Output of a DFT surrogate for known or invented materials (not first-principles results):

[ML-DFT (r2SCAN)] La3Rh4Al2 (space group C2/m): bulk modulus B = 91 GPa